These notes report only estimates from a machine-learned model of what the named methods would give, not calculations or measurements. Some random noise has been added.

Turning to one tin atom in place of a host Si atom at the Ca/Si(110) interface (remark: an idealized interface), the estimated r²SCAN dopant segregation energy (positive if the dopant prefers the semiconductor interior to every interface site) amounts to about -0.42 eV.
Estimated r²SCAN segregation energy (negative when the best interface site is more stable than a site inside the semiconductor) for the a-HfO2/Si3Ge(001) interface with nitrogen at a site normally held by Si (remark: an idealized interface; a learned potential made the glass): about -1.66 eV.
Estimated HSE06 | Sr on Si's site next to interstitial H in zinc-blende SiGe (F-43m, an ordered alloy) | complex binding energy (positive if bound) for neutral pair from neutral constituents | 1.7 eV
The estimated HSE06 neutral binding energy (referenced to the two isolated neutral defects, positive if pairing is favoured) for the nearest-neighbour configuration of the lithium adatom and the nickel-on-W substitution in monolayer WSe2 is about 2.0 eV.
For a system consisting of one platinum atom in an interstitial position at the interface that Ge(001) forms with a-SiO2 (remark: an idealized interface; a learned potential made the glass), the estimated r²SCAN dopant segregation energy (positive if the dopant prefers the semiconductor interior to every interface site) is -0.9 eV.
Estimated r²SCAN+rVV10 relaxed work of separation (cost per unit area of detaching the film, with the impurity on the more favourable face) for the Bi(0001)-on-Mo2C(111) interface carrying hydrogen at 0.75 monolayer coverage (remark: this method has passed no lab check, and failed one on pairs that react): 1.3 J/m^2.
In this work, the binding energy (energy cost of separating the pair) for neutral pair from neutral constituents for Mg on Ge's site next to Pd on Ge's site in diamond-cubic Ge (Fd-3m) at the estimated HSE06 level is 1.3 eV.
With the estimated r²SCAN functional, the interfacial segregation energy for hafnium at an interstitial site at the junction of Nb3Pt and Si(110) (remark: an idealized interface) works out to -2.58 eV.
Turning to a Na interstitial next to a substitutional Sr impurity in silicon, the estimated HSE06 complex binding energy (neutral pair from neutral constituents, energy cost of separating the pair) amounts to 2.3 eV.
